Estimates, from a fitted model

For each compound: ML-estimated band gap energy [electron volts]; ML-estimated Young's modulus [gigapascals]; ML-estimated volume per atom [Å³]
InHg4As1.53Br4.47 = 2.10 24.8 29.7
zinc cadmium selenide Zn0.9Cd0.1Se = 2.52 71 23.3
Al0.61Fe0.39O2H = 2.84 201 8.46
SrCoSe0.92Te0.08O = 1.44 76 19.62
neodymium indium copper selenide Nd3InCuSe7 = 1.73 70 25.1
cobalt tantalum niobium oxide CoTa0.25Nb1.75O6 [Pbcn] = 2.44 184 11.30
PtH8C6S2N10 = 3.09 16.4 11.86
potassium cesium terbium selenide K0.3Cs0.7TbSe4 = 1.70 41.6 29.7
ZnIn2S3.63Te0.37 = 2.43 54 24.4
Tl0.9In0.8Sn0.2Se2 [I4/mcm] = 1.64 34.3 28.2
SrSn0.92Pt0.08O3 [Pnma] = 3.69 203 13.05
lithium gallium silver sulfide Li0.28GaAg0.72S2 = 2.82 59 20.9
Li2Ga2GeO6 = 5.19 127 11.26
Al2 Ge1 Te3 = 1.34 37.5 29.8
LaSiYO5 = 6.50 147 13.78
lanthanum cobalt iron sulfide La2Co0.1Fe0.9S4 = 1.18 81 22.3
CsSn0.6Ge0.4Br3 = 1.93 21.1 37.6
FeGe4As4 = 0.58 121 19.56
cobalt nickel zirconium oxide Co0.88Ni0.12ZrO3 = 2.83 195 11.22
Br3 Mo1 O6 Y3 = 2.81 82 17.22
Sn0.32Ge0.68Sb4Te7 = 0.37 47.8 31.3
Cu2.7Cs0.3Bi6S10I = 0.76 48.4 24.6
H2 Ho1 N1 O5 = 4.65 64 9.89
cesium zinc tungsten oxide CsZn0.16W1.84O6 = 3.37 93 15.66